Values estimated by a neural network for materials that may not exist (not calculations):

With ML-r²SCAN, we obtain for the (10-10) surface of SrHg2F6 (P321) a surface energy γ of 0.45 J m-2. Calculations on F-43m TmNiSb(110) on C2/m AlNbO4(20-1), fit 2 with ML-r2SCAN+rVV10 with HSE06 band edges (remark: 4f levels left out) yield a valence band lineup (film measured from the substrate) of 3.91 eV. With ML-r²SCAN, we obtain for Sn2Hf2Se16O39 (I41/a) a CBM effective mass of 1.97 m_e. With an ML model of a dielectric-dependent hybrid with spin–orbit coupling, we obtain for the β-Al0.75In0.5Ga0.75O3–β-Al1.25In0.5Ga0.25O3 heterointerface grown on β-Ga2O3(001) (remark: this method failed a lab check) a conduction band lineup (second layer measured from the first layer) of 0.40 eV. Calculations on LaDy16In7Ir16 (P-6m2) with ML-r²SCAN yield a mean linear CTE at 300 K of 9.6 ppm/°C. With an ML model of a learned potential, we obtain for amorphous Si75La12Mg10Ti3 oxide a ρ_mass of 2.78 g/cm^3. Calculations on H at an interstitial site (H_i) in Cd2Hg2MgSe5 (I-4m2) with an ML model of the study of a defect (r2SCAN+rVV10, against HSE06's band edges) (remark: further charges may be stable) yield a ΔHf of the defect at EF = E_VBM + Eg/2 in its most favorable growth limit of 0.99 eV. With ML-r²SCAN, we obtain for Rh2La3Ge3 (Cmcm) a bulk resistivity at room temperature of 137 μΩ-cm. With ML-r²SCAN, we obtain for Ni3P2O8 (C2/c) a CBM effective mass of 14.7 m_e. With ML-r²SCAN, we obtain for IrSr2Ba6 (Immm) a bare plasma frequency ωpl of 1.52 eV. With ML-B3LYP, we obtain for V2MnMg6O9 (C2/m) (remark: without LO-TO splitting) a highest Γ-point phonon frequency of 620 cm-1. Calculations on a Tb-on-F substitution in monoclinic TcRbF5 (C2/c) (at the chemical potential limit most favorable to the defect) with ML-r2SCAN with HSE06 band edges (remark: further charges may be stable) yield an E_form (EF at midgap) of 4.05 eV.